Machine-learning estimates, not calculations

polar orthorhombic HfO$_{2}$ [#29], vacancy–potassium defect pair ($\mathrm{V_{O}}$–$\mathrm{K_{i}}$)
functional: estimated DFT-HSE06
pair binding energy (positive means attraction) for $\mathrm{V_{O}}^{0}$ + $\mathrm{K_{i}}^{+}$ ⇌ ($\mathrm{V_{O}}$-$\mathrm{K_{i}}$)$^{+}$: 0.64 eV

sinoite (Si$_{2}$N$_{2}$O), sulfur–nickel defect pair ($\mathrm{S_{N}}$–$\mathrm{Ni_{i}}$)
functional: surrogate DFT-HSE06
pair binding energy (positive means attraction) for neutral pair from neutral constituents: 0.89 eV

BN [#216], calcium–strontium defect pair ($\mathrm{Ca_{B}}$–$\mathrm{Sr_{B}}$)
functional: ML-estimated DFT-HSE06
pair binding energy (positive means attraction) for $\mathrm{Ca_{B}}^{-}$ + $\mathrm{Sr_{B}}^{-}$ ⇌ ($\mathrm{Ca_{B}}$-$\mathrm{Sr_{B}}$)$^{2-}$: -0.21 eV

aluminum nitride AlN, carbon–germanium defect pair ($\mathrm{C_{Al}}$–$\mathrm{Ge_{Al}}$)
functional: ML-predicted DFT-HSE06
pair binding energy (positive means attraction) for neutral pair from neutral constituents: 2.18 eV

indium gallium zinc oxide InGaZnO$_{4}$ [#10], arsenic–vacancy defect pair ($\mathrm{As_{Zn}}$–$\mathrm{V_{In}}$), an ordered alloy
functional: estimated DFT-HSE06
pair binding energy (positive means attraction) for neutral pair from neutral constituents: 5.36 eV

monoclinic ZrO$_{2}$, niobium–lithium defect pair ($\mathrm{Nb_{Zr}}$–$\mathrm{Li_{i}}$)
functional: ML-estimated DFT-HSE06
pair binding energy (positive means attraction) for $\mathrm{Nb_{Zr}}^{-}$ + $\mathrm{Li_{i}}^{+}$ ⇌ ($\mathrm{Nb_{Zr}}$-$\mathrm{Li_{i}}$)$^{0}$: 0.48 eV

4H-SiC, fluorine–germanium defect pair ($\mathrm{F_{C}}$–$\mathrm{Ge_{C}}$)
functional: ML-DFT-HSE06
pair binding energy (positive means attraction) for Fermi level at the conduction band minimum: 1.2 eV

zircon-type ZrSiO$_{4}$, strontium–nitrogen defect pair ($\mathrm{Sr_{Si}}$–$\mathrm{N_{i}}$)
functional: ML-predicted DFT-HSE06
pair binding energy (positive means attraction) for $\mathrm{Sr_{Si}}^{-}$ + $\mathrm{N_{i}}^{+}$ ⇌ ($\mathrm{Sr_{Si}}$-$\mathrm{N_{i}}$)$^{0}$: 2.44 eV